# A fitted model's guesses

We ran ML-r²SCAN+rVV10 on triclinic Mo₃Te₅ (space group No. 2) and found that its free-carrier plasma frequency is 0.95 eV.

When bilayer AuAgBr4 is calculated with ML-r²SCAN+rVV10 (remark: this method failed a lab check), the separation energy per unit area is 0.246 J/m^2.

When orthorhombic perovskite BaTiO₃ (010) covered by ZnSiAs₂ (100), fit 3 is calculated with ML-r²SCAN+rVV10 with HSE06 band edges, the valence-band offset (ZnSiAs₂ minus BaTiO₃) is 3.00 eV.

We ran ML-r²SCAN+rVV10 on Pm-3m RuAl(100) on Pnma BaF2(101), fit 2 (remark: this method failed a lab check) and found that its work of separation per unit area is 0.93 J/m^2.

When tetragonal MgGa₂S₄ (magnesium gallium sulfide) (space group No. 119) is calculated with ML-r²SCAN+rVV10, the bulk modulus B0 is 52 GPa.

We ran ML-r²SCAN+rVV10 on O and Te on each other's sites in monoclinic TeO₂ (tellurium(IV) oxide) (space group No. 15) (charge: 0) and found that its ΔE for site exchange of a nearby atom pair is 6.51 eV.

When monolayer PbI2 on HfN(100) is calculated with ML-r²SCAN+rVV10, the work of adhesion W_adh for rigid separation is 1.74 J/m^2.

When the junction between Ga₀.₈₁₂₅In₀.₁₈₇₅As and Cd₀.₅Zn₀.₅Se, coherently strained to (001)-oriented GaAs is calculated with ML-HSE06+SOC (remark: this method failed a lab check), the conduction-band offset (Zn₀.₅Cd₀.₅Se minus In₀.₁₈₇₅Ga₀.₈₁₂₅As) is -0.11 eV.